| formula | symmetry | method | remark | result |
|---|---|---|---|---|
| SiGe (81.25% Ge)–SiGe (12.5% Ge) heterointerface grown on Ge₀.₉Sn₀.₁(001) | - | ML-HSE06+SOC | this method failed a lab check | valence band lineup (Si₀.₁₈₇₅Ge₀.₈₁₂₅ measured from Si₀.₈₇₅Ge₀.₁₂₅) 0.30 eV |
| BaSc₂RuGe | No. 107 | ML-PBEsol | - | room-temperature resistivity 60 μΩ·cm |
| P-3m1 MgI2(0001) on Pnma HgCl2(101) | - | ML-r2SCAN+rVV10 | this method failed a lab check | ideal work of separation (W_sep) 0.18 J/m^2 |
| β-(In₀.₂₅Ga₀.₇₅)₂O₃–β-(Al₀.₆₂₅Ga₀.₃₇₅)₂O₃ heterointerface grown on β-Ga₂O₃(010) | - | an ML model of a dielectric-dependent hybrid+SOC | this method failed a lab check | valence band lineup (β-In₀.₅Ga₁.₅O₃ measured from β-Al₁.₂₅Ga₀.₇₅O₃) 0.10 eV |
| Fe₆Ni₇Sn₁₆ | No. 225 | ML-r2SCAN | - | Drude plasma energy ħΩ_p 2.41 eV |
| LaAl₀.₂₅Sc₀.₇₅O₃–BaSnO₃ heterointerface grown on LaAl₀.₂₅Sc₀.₇₅O₃(001) | - | an ML model of a dielectric-dependent hybrid+SOC | this method failed a lab check | valence band lineup (LaAl₀.₂₅Sc₀.₇₅O₃ measured from BaSnO₃) 0.67 eV |
| Si₀.₉₆B₀.₀₄O₀.₁₀₈N₁.₂₄₈ glass | - | ML-r2SCAN | a learned potential made the glass | DC dielectric constant 8.2 |
| film of orthorhombic LaYO₃(100) on cubic LuPd(110) | - | ML-r2SCAN+rVV10 | this method failed a lab check | ideal work of separation (W_sep) 1.95 J/m^2 |